These calculated values have been blurred a little, so none is exact.

The approximate r2SCAN with hybrid band edges value of the ΔE$_{v}$ (Ge relative to Ga$_{2}$O$_{3}$) for Ga$_{2}$O$_{3}$ on top of Ge (remark: a learned potential made the glass; this method failed its lab check) is 3.71 eV.
What does approximate r2SCAN+rVV10 with HSE06 band edges give for the p-SBH of Pm$\bar{3}$m RbHgF$_{3}$(100) with a Fm$\bar{3}$m CoSi$_{2}$(111) overlayer (remark: this method failed a lab check: a barrier's change between two metals on one substrate)? about 2.2 eV.
For reference, the approximate r2SCAN with HSE06 band edges p-SBH for Ti$_{3}$SiC$_{2}$ on a diamond(001) substrate (remark: this method failed its lab check) is about 1.52 eV.
We report the approximate r2SCAN with HSE06 band edges p-SBH for a crystalline HfW gate electrode on Al$_{2}$O$_{3}$, with 7 O/nm² at the interface (remark: a learned potential made the glass; doubtful) as about 4.4 eV.
Going by approximate r2SCAN+rVV10 with HSE06 band edges, the p-SBH for I4/mmm Ca$_{4}$As$_{2}$O(001) with a P6$_{3}$/mmc Ti$_{3}$Al(10$\bar{1}$0) overlayer (remark: this method failed a lab check: a barrier's change between two metals on one substrate) should be 1.8 eV.
We report the approximate r2SCAN with HSE06 band edges p-SBH for La$_{4}$Rh$_{3}$ on an AlAs(001) substrate (remark: this method failed its lab check) as 1.5 eV.
The approximate r2SCAN with HSE06 band edges prediction for the p-SBH of La on a N-terminated diamond(001) substrate (remark: this method failed its lab check) is 2.05 eV.
Note that the approximate r2SCAN with HSE06 band edges p-SBH for Mo3Si on InGaAs2(001) (remark: this method failed a lab check: a barrier's change between two contacts on one III–V crystal; this method failed a lab check: a barrier's change between two nitrides or other such compounds on Si or Ge) is 0.18 eV.
The p-SBH obtained with approximate r2SCAN with HSE06 band edges for Pt on CdTe(001) (remark: this method failed a lab check: a barrier's change between two contacts on one III–V crystal; this method failed a lab check: a barrier's change between two nitrides or other such compounds on Si or Ge) is about 0.8 eV.
With approximate r2SCAN+rVV10 with HSE06 band edges, the p-SBH for P6$_{3}$mc BeO(10$\bar{1}$0) with a P6$_{3}$/mmc Ti$_{2}$AlN(0001) overlayer (remark: this method failed a lab check: a barrier's change between two metals on one substrate) is about 5.25 eV.
For VNi$_{3}$ on an AlGaN$_{2}$(000$\bar{1}$) substrate (remark: this method failed its lab check), the p-SBH at the approximate r2SCAN with HSE06 band edges level of theory is 1.7 eV.
The value we adopt for the approximate r2SCAN with HSE06 band edges p-SBH of Ta$_{3}$B$_{4}$ on a CdS(10$\bar{1}$0) substrate (remark: this method failed its lab check) is 1.8 eV.
The approximate r2SCAN+rVV10 with HSE06 band edges p-SBH for Im-3m Nb(110) on P21/c LaTaO4(100) (remark: this method failed a lab check: a barrier's change between two metals on one substrate) is about 4.81 eV.
For the p-SBH for Pm-3n Mo3Ge(100) on Fm-3m CaO(100) (remark: this method failed a lab check: a barrier's change between two metals on one substrate), the approximate r2SCAN+rVV10 with HSE06 band edges value is about 3.18 eV.
With approximate r2SCAN with HSE06 band edges, the p-SBH for PdGa$_{5}$ on an O-terminated diamond(111) substrate (remark: this method failed its lab check) is about 0.99 eV.
For ScAs on a ZnO(000$\bar{1}$) substrate (remark: this method failed its lab check), the p-SBH expected from approximate r2SCAN with HSE06 band edges is 2.34 eV.
The approximate r2SCAN with HSE06 band edges p-SBH for a crystalline MoC gate electrode on HfO$_{2}$ (remark: a learned potential made the glass; doubtful) is about 4.0 eV.
With exchange and correlation described by approximate r2SCAN+rVV10 with HSE06 band edges, the p-SBH for I4/mmm TaNi2(001) on Fdd2 Ba3P4(100) (remark: this method failed a lab check: a barrier's change between two metals on one substrate) is about 0.79 eV.
